Machine-learning estimates, not calculations

an InBi(001) [P4/nmm]/ZnO2H2(101) [P212121] junction was studied in ML-estimated r2SCAN+rVV10 (remark: this method failed a lab check: work of separation), where its work of separation equals 0.44 J/m2.
a BaNb4O6(001) [P4/mmm]/KAuO2(010) [Pmmm] junction was studied in ML-estimated r2SCAN+rVV10 (remark: this method failed a lab check: work of separation), where its work of separation equals 0.62 J/m2.